ML estimates.

CrPd$_{3}$Ti$_{4}$ (space group No. 25) / ML-r²SCAN / bulk modulus K 149 GPa
crystalline Hf$_{3}$Ti/Al$_{2}$O$_{3}$ stack / ML-r²SCAN (remark: a learned potential made the glass) / unrelaxed W$_{ad}$ 4.18 J/m²
amorphous As40Ga10S50 / ML-r2SCAN+D3 (remark: a learned potential made the glass) / formation energy -0.18 eV per atom
Fm-3m Ag(100) on F-43m ZnSe(111)B, fit 4 / ML-r2SCAN+rVV10 with HSE06 band edges (remark: this method failed a lab check) / n-type Schottky barrier 1.14 eV